These calculated values have been blurred a little, so none is exact

* sapphire (Al2O3), Si atom occupying an Al lattice site complexed with a H interstitial defect (Si_Al–H_i): approximate HSE06 (remark: Si_Al–H_i(-2) has rearranged away from the named sites) binding energy (positive if they attract) (Si_Al(-1) + H_i(-1) → Si_Al–H_i(-2)) 1.45 eV
* wurtzite GaN [P63mc], Mn on Ga's site next to interstitial N: approximate HSE06 binding energy (positive if they attract) (Mn_Ga(+1) + N_i(+1) → Mn_Ga–N_i(+2)) 0.59 eV
* monoclinic InGaZnO4 [P2/m, monoclinic], Al atom occupying a Ga lattice site complexed with a vacant In site (Al_Ga–Va_In), an ordered alloy: approximate HSE06 (remark: the host may rearrange around Al_Ga–v_In(0); Al_Ga–v_In can rearrange into a lower defect; the host may rearrange around v_In(0)) binding energy (positive if they attract) (Fermi level at the valence band's top) 0.15 eV
* HfSiO4 [I41/amd], Si on Hf's site next to Si on Hf's site: approximate HSE06 (remark: some electrons of Si_Hf–Si_Hf(-4) may be the host's own; Si_Hf–Si_Hf(-4) may not be converged) binding energy (positive if they attract) (Si_Hf(-2) + Si_Hf(-2) → Si_Hf–Si_Hf(-4)) 0.43 eV
* zincblende AlAs [F-43m, cubic], Be atom occupying an Al lattice site complexed with a C atom occupying an As lattice site (Be_Al–C_As): approximate HSE06 (remark: Be_Al–C_As(0) may not be converged) binding energy (positive if they attract) (Be_Al(-1) + C_As(-1) + 2 h⁺ → Be_Al–C_As(0)) -0.54 eV
* wurtzite AlN [P63mc], Ge on Al's site next to a vacancy of Al: approximate HSE06 (remark: v_Al can rearrange into a lower defect) binding energy (positive if they attract) (Ge_Al(+1) + v_Al(-2) → Ge_Al–v_Al(-1)) 1.15 eV
* CuAu-I ordered InGaAs2, H interstitial defect complexed with a H interstitial defect (H_i–H_i), an ordered alloy: approximate HSE06 binding energy (positive if they attract) (H_i(+1) + H_i(+1) + 2 e⁻ → H_i–H_i(0)) 1.54 eV
* baddeleyite (ZrO2), C atom occupying an O lattice site complexed with an Y atom occupying a Zr lattice site (C_O–Y_Zr): approximate HSE06 binding energy (positive if they attract) (C_O(+1) + Y_Zr(-1) → C_O–Y_Zr(0)) 0.37 eV
* diamond cubic Si [Fd-3m], As on Si's site next to interstitial Si: approximate HSE06 (remark: As_Si–Si_i(0) has rearranged away from the named sites) binding energy (positive if they attract) (Fermi level at mid-gap) 0.14 eV
* Cu2O [Pn-3m], Na on Cu's site next to interstitial H: approximate HSE06 binding energy (positive if they attract) (between neutral defects) -0.54 eV
* zincblende InP, Se atom occupying a P lattice site complexed with a H interstitial defect (Se_P–H_i): approximate HSE06 binding energy (positive if they attract) (between neutral defects) 0.89 eV
* rocksalt MgO, F atom occupying an O lattice site complexed with a F atom occupying an O lattice site (F_O–F_O): approximate HSE06 binding energy (positive if they attract) (between neutral defects) 1.21 eV
* sphalerite-type CdTe, As atom occupying a Te lattice site complexed with a H interstitial defect (As_Te–H_i): approximate HSE06 binding energy (positive if they attract) (between neutral defects) 2.6 eV
* orthorhombic HfO2 [Pca2_1, orthorhombic], Ti atom occupying a Hf lattice site complexed with a H interstitial defect (Ti_Hf–H_i): approximate HSE06 binding energy (positive if they attract) (Fermi level at mid-gap) -0.11 eV
* 4H-SiC, Al atom occupying a Si lattice site complexed with a N atom occupying a C lattice site (Al_Si–N_C): approximate HSE06 binding energy (positive if they attract) (between neutral defects) 3.99 eV
* bixbyite In2O3 [Ia-3], Zn on In's site next to Zn on In's site: approximate HSE06 binding energy (positive if they attract) (Fermi level at mid-gap) 0.26 eV
* c-BN, Mg atom occupying a B lattice site complexed with a S atom occupying a N lattice site (Mg_B–S_N): approximate HSE06 binding energy (positive if they attract) (Mg_B(-1) + S_N(+1) → Mg_B–S_N(0)) -0.08 eV
* alpha-SnO [P4/nmm], Y on Sn's site next to interstitial H: approximate HSE06 binding energy (positive if they attract) (Y_Sn(+1) + H_i(+1) + 2 e⁻ → Y_Sn–H_i(0)) 1.7 eV
* zincblende GaAs [F-43m, cubic], In atom occupying a Ga lattice site complexed with a Se atom occupying an As lattice site (In_Ga–Se_As): approximate HSE06 binding energy (positive if they attract) (between neutral defects) 0.86 eV
* monoclinic HfZrO4 [Pc, monoclinic], Al atom occupying a Zr lattice site complexed with a Si atom occupying a Hf lattice site (Al_Zr–Si_Hf), an ordered alloy: approximate HSE06 (remark: some electrons of Al_Zr–Si_Hf(-3) may be the host's own; some electrons of Si_Hf(-2) may be the host's own) binding energy (positive if they attract) (Fermi level at the conduction band's bottom) 0.18 eV
* cubic Y2O3 [Ia-3, cubic], Zr atom occupying an Y lattice site complexed with an O interstitial (Zr_Y–O_i): approximate HSE06 binding energy (positive if they attract) (between neutral defects) 3.5 eV
* zincblende ZnTe, Al atom occupying a Zn lattice site complexed with a H interstitial defect (Al_Zn–H_i): approximate HSE06 binding energy (positive if they attract) (Al_Zn(+1) + H_i(-1) → Al_Zn–H_i(0)) 0.66 eV
* fluorite CaF2, Na atom occupying a Ca lattice site complexed with a F interstitial (Na_Ca–F_i): approximate HSE06 (remark: the host may rearrange around F_i(+1)) binding energy (positive if they attract) (Fermi level at the host's own trapped hole's level) 0.18 eV
* orthorhombic Si2N2O [Cmc2_1, orthorhombic], vacant N site complexed with a H interstitial defect (Va_N–H_i): approximate HSE06 (remark: v_N–H_i can rearrange into a lower defect; v_N can rearrange into a lower defect) binding energy (positive if they attract) (v_N(+1) + H_i(+1) → v_N–H_i(+2)) -0.66 eV
* β-Si3N4 [P6_3/m, hexagonal], P atom occupying a Si lattice site complexed with a Ti atom occupying a Si lattice site (P_Si–Ti_Si): approximate HSE06 binding energy (positive if they attract) (Fermi level at the valence band's top) 0.08 eV
* zincblende GaP, Mg atom occupying a Ga lattice site complexed with a Te atom occupying a P lattice site (Mg_Ga–Te_P): approximate HSE06 binding energy (positive if they attract) (Fermi level at the conduction band's bottom) 0.49 eV
* ZrSiO4 [I41/amd], N on O's site next to a vacancy of O: approximate HSE06 (remark: N_O–v_O(+4) may not be converged) binding energy (positive if they attract) (N_O(+2) + v_O(+2) → N_O–v_O(+4)) -0.24 eV
* β-Ga2O3 [C2/m, monoclinic], N atom occupying an O lattice site complexed with a Sn atom occupying a Ga lattice site (N_O–Sn_Ga): approximate HSE06 binding energy (positive if they attract) (N_O(+1) + Sn_Ga(+1) → N_O–Sn_Ga(+2)) -0.59 eV
* hexagonal La2O3 [P-3m1], N on O's site next to N on O's site: approximate HSE06 (remark: a level of N_O–N_O may be missing) binding energy (positive if they attract) (between neutral defects) 1.3 eV